Rough figures, taken from calculations and perturbed at random

Q: What does approximate r2SCAN give for Ca_In–V_In pair carrying total charge -4 in In2O3 [Ia-3] (bixbyite) (remark: The guest and the vacancy have formal charges of one sign, so they may repel, and be kept together only by the definition)?
A: The diffusion barrier (in all three dimensions) is 1.86 eV.

Task: estimate the approximate r2SCAN result for Mg(i), q = +2 in orthorhombic Si2N2O.
Answer: migration barrier (along [0 0 1]) 0.58 eV

Task: estimate the approximate r2SCAN result for diffusing Cl interstitials with charge +1 in SrTiO3 (tetragonal).
Answer: activation energy for migration (in all three dimensions) 1.69 eV

Q: What does approximate HSE06 give for interstitial C with charge 0 in WSe2 [P63/mmc] (bulk 2H)?
A: The migration enthalpy (within the (0 0 1) plane) is 1.73 eV.

Q: What does approximate r2SCAN give for titanium migration by the interstitial mechanism in Y3Al5O12 [Ia-3d] (garnet, charge +2, unpaired electrons: 2)?
A: The energy barrier for diffusion (excluding formation) (in all three dimensions) is 0.32 eV.

Q: What does approximate r2SCAN give for Au interstitial in charge state +1 in GeO2 (α-quartz)?
A: The migration enthalpy (along [0 0 1]) is 0.87 eV.

Q: What does approximate r2SCAN give for gold migration by the interstitial mechanism in HfZrO4 [Pc] (ordered ferroelectric, charge +3) (remark: r2SCAN's barrier changed by +0.33 eV from the smaller supercell to the larger, so it may not be converged in the cell's size)?
A: The migration barrier (along [1 0 0]) is 1.57 eV.

Q: What does approximate r2SCAN give for Mg(i) [+2] in ZnSe (zinc-blende)?
A: The energy barrier for diffusion (excluding formation) (in all three dimensions) is 0.5 eV.